1. amorphous aluminum silicon oxynitride (Si/(Al+Si) = 0.28, N/(N+O) = 0.8): ML-r²SCAN+rVV10 (remark: a learned potential made the glass) formation energy per atom (E_form) -1.63 eV/atom
2. a-Te₀.₆₇Ge₀.₁₈Se₀.₁₅: ML-r²SCAN+rVV10 (remark: a learned potential made the glass) formation energy per atom (E_form) 0.04 eV/atom
3. amorphous In35Ta35Ga21W9 oxide: ML-r²SCAN+rVV10 (remark: a learned potential made the glass) formation energy per atom (E_form) -2.39 eV/atom
4. amorphous S4Ge5Hf91: ML-r²SCAN+rVV10 (remark: a learned potential made the glass) formation energy per atom (E_form) -0.09 eV/atom
5. amorphous N78B14Al8 oxide: ML-r²SCAN+rVV10 (remark: a learned potential made the glass) formation energy per atom (E_form) -1.35 eV/atom
6. amorphous Si78Al15Ge7 oxide: ML-r²SCAN+rVV10 (remark: a learned potential made the glass) formation energy per atom (E_form) -2.88 eV/atom
7. a-Sn₀.₂₆Ge₀.₂₆Al₀.₂₄In₀.₂₄O₁.₇₆: ML-r²SCAN+rVV10 (remark: a learned potential made the glass) formation energy per atom (E_form) -2.06 eV/atom
8. a-La₀.₈₇Ti₀.₁₃O₁.₅₇: ML-r²SCAN+rVV10 (remark: a learned potential made the glass) formation energy per atom (E_form) -3.67 eV/atom